These calculated values have been blurred a little, so none is exact

Formula	Space group	Case	Theory	Remark	Result
wurtzite GaN	P63mc	Li on Ga's site next to interstitial F	approximate HSE06	Li_Ga–F_i(+1) can rearrange into a lower defect; Li_Ga–F_i(0) can rearrange into a lower defect; Li_Ga–F_i can rearrange into a lower defect	distance of the +1/0 level below the conduction band 2.67 eV
cubic Sc2O3	-	vacancy of Sc next to interstitial H	approximate HSE06	-	transition level below conduction band (-2/-4) 0.56 eV
cubic Y2O3	Ia-3	Si occupying one Y site and N substituting for O side by side	approximate HSE06	N_O–Si_Y(+5) has rearranged away from the named sites; N_O–Si_Y(+5) may not be converged	energy of the +5/+4 transition below the conduction band bottom 4.58 eV
bulk 2H-MoS2	-	Cl_S substitutional defect adjacent to a single W atom replacing Mo	approximate HSE06	-	transition level below conduction band (+1/0) 0.58 eV
4H-SiC	P63mc	S replacing a C atom	approximate HSE06	-	+1/0 transition level relative to the CBM (downward) 0.09 eV
Hf0.5Zr0.5O2 in hafnia's polar orthorhombic form, with Hf and Zr in alternate (001) planes	-	Zr vacancy in the first coordination shell of substitutional F on the O site	approximate HSE06	the host may rearrange around F_O–v_Zr(0); F_O–v_Zr can rearrange into a lower defect	transition level below conduction band (0/-1) 3.73 eV
β-Si3N4	-	Mg occupying one Si site in the first coordination shell of one C atom in place of a host N atom	approximate HSE06	C_N–Mg_Si can rearrange into a lower defect	transition level below conduction band (+1/0) 5.09 eV
alpha-Al2O3	-	nearest-neighbour pair of Ge substituting for Al and the C_Al substitutional defect	approximate HSE06	C_Al–Ge_Al(-4) can rearrange into a lower defect; C_Al–Ge_Al(-4) has rearranged away from the named sites; the host may rearrange around C_Al–Ge_Al(-4); C_Al–Ge_Al(-4) may not be converged; C_Al–Ge_Al(-6) has rearranged away from the named sites; some electrons of C_Al–Ge_Al(-6) may be the host's own; C_Al–Ge_Al(-6) may not be converged	distance of the -4/-6 level below the conduction band 0.16 eV
c-Si	-	nearest-neighbour pair of Ni at an interstitial site and a single Ge atom replacing Si	approximate HSE06	Ge_Si–Ni_i(+1) is lower with its parts further apart; Ge_Si–Ni_i(0) is lower with its parts further apart	+1/0 transition level relative to the CBM (downward) 0.88 eV
B1 MgO	-	H interstitial beside Ti substituting for Mg	approximate HSE06	-	+3/+2 thermodynamic level below the CBM 4.15 eV
monoclinic Ga2O3	-	Ca_Ga-N_O pair	approximate HSE06	Ca_Ga–N_O(+1) has rearranged away from the named sites; the host may rearrange around Ca_Ga–N_O(+1)	+1/-1 transition level relative to the CBM (downward) 2.5 eV
C	Fd-3m	O on C's site next to a vacancy of C	approximate HSE06	-	0/-1 thermodynamic level below the CBM 2.12 eV
InGaZnO4	P2/m	1NN complex of a vacant Ga site with Zn on the Ga sublattice, an ordered alloy	approximate HSE06	Zn_Ga–v_Ga(+1) can rearrange into a lower defect; the host may rearrange around Zn_Ga–v_Ga(+1); the host may rearrange around Zn_Ga–v_Ga(0)	depth of the +1/0 level below the CBM 2.93 eV
sphalerite ZnSe	-	missing selenium atom	approximate HSE06	-	depth of the +2/0 level below the CBM 0.53 eV
wurtzite ZnO	-	Al on Zn's site next to Sn on Zn's site	approximate HSE06	-	charge transition level (+3/+1) below the conduction band minimum 0.45 eV
cuprite Cu2O	-	single Zn atom replacing Cu with a single Cl atom replacing O as its nearest neighbour	approximate HSE06	Cl_O–Zn_Cu(+2) is lower with its parts further apart	distance of the +2/+1 level below the conduction band 1.92 eV